Y3Cu8GeC3 (Pca21); ML-DFT (r2SCAN); bulk modulus: 124 GPa
HfZrScNi9 (P6_3/mmc, No. 194); ML-DFT (r2SCAN); bulk modulus: 186 GPa
Hf3Mg3Ni15As6P2 (I4/mmm, No. 139); ML-DFT (r2SCAN); bulk modulus: 154 GPa
Gd3Al5SnO14 (P321, No. 150); ML-r²SCAN+rVV10; bulk modulus: 167 GPa